Rough figures, taken from calculations and perturbed at random

theta-Al2O3, defect pair of Al-site Si and the O vacancy by approximate DFT-HSE06 (remark: Si_Al–v_O(+3) has rearranged away from the named sites) -> transition level (3+/1+) above Ev 2.28 eV
3C-SiC, defect pair of Si-site Al and C-site O by approximate DFT-HSE06 (remark: Al_Si(0) may not be converged) -> binding energy Eb (neutral defects, isolated defects minus complex) 3.55 eV
monoclinic HfO2 [P21/c], S diffusing interstitially, q = +2 by approximate DFT-HSE06 -> migration barrier in the (1 0 0) plane 2.61 eV